Surrogate-model predictions for real and hypothetical materials (not first-principles results)

According to ML-r2SCAN+rVV10, P2<sub>1</sub>/c bismuth oxide (010) deposited on Pnna tin tungstate (010), lattice match 3 (remark: this method failed a lab check) has a work of separation of 0.51 J m⁻².